Estimated by a model fitted to DFT

* zircon-type HfSiO4, C_O-P_Si pair: ML-estimated HSE06 (remark: shallow levels aren't counted) transition level above valence band (0/-1) 3.41 eV
* ZnS (F-43m), mobile interstitial Pt in the +1 charge state, zinc-blende: ML-estimated r2SCAN migration barrier 0.41 eV
* tetragonal ZrO2, +2 state of Te_i: ML-r2SCAN rate-limiting migration barrier 1.58 eV
* ZrSiO4 (I41/amd), complex of substitutional Li on the Zr sublattice and a Zr vacancy: ML-predicted HSE06 binding energy (positive if they attract) (Li_Zr(-1) + v_Zr(-1) → Li_Zr–v_Zr(-2)) 1.22 eV
* 4H-SiC, substitutional arsenic on the silicon sublattice paired with substitutional antimony on the silicon sublattice: estimated HSE06 fixed-charge binding energy (q = 0) -0.06 eV
* orthorhombic NiSi, As_Ni + V_Ni complex: ML-estimated r2SCAN migration barrier 2.23 eV
* HfZrO4 (Pc), Cd on the Hf sublattice adjacent to a single Al atom replacing Zr, an ordered alloy: ML-HSE06 neutral complex dissociation energy 1.07 eV
* wurtzite GaN, Ta at a Ga site beside Sc on the Ga site: surrogate HSE06 (remark: shallow levels aren't counted) +1/0 ionization level above the VBM 2.97 eV
* monoclinic HfO2 (P21/c), Ti_Hf-Cu_i pair: ML-HSE06 binding energy associated with Ti_Hf(-1) + Cu_i(+1) → Ti_Hf–Cu_i(0) 0.8 eV
* tungstenite (WS2) (P63/mmc), beryllium at a tungsten site paired with interstitial tungsten: surrogate HSE06 (remark: shallow levels aren't counted) energy of the +1/0 transition below the conduction band bottom 1.5 eV
* ZrN, Si_N bound to a nearest-neighbour N vacancy, rock-salt: ML-predicted r2SCAN energy barrier for diffusion (excluding formation) 4.16 eV
* quartz (SiO2) (P3221), substitutional As on the O sublattice paired with substitutional C on the O sublattice: ML-estimated HSE06 (remark: shallow levels aren't counted) transition level for +1/0 relative to the VBM 3.4 eV
* bulk hexagonal BN, As on B's site next to B on N's site: ML-predicted HSE06 (remark: shallow levels aren't counted) 0/-1 level, VBM-referenced 4.58 eV
* β-Si3N4, complex of one Cr atom in an interstitial position and Re on the Si sublattice at nearest-neighbour separation: estimated HSE06 (remark: shallow levels aren't counted) location of ε(+2/+1) above the valence band edge 1.67 eV
* rutile SnO2, O-site S with an adjacent O vacancy in charge state 0: ML-r2SCAN long-range migration barrier 2.99 eV
* wurtzite ZnO, Na-on-Zn substitution adjacent to Cl at an interstitial site: ML-HSE06 binding energy of the complex formed via Na_Zn(-1) + Cl_i(+1) → Na_Zn–Cl_i(0) 0.92 eV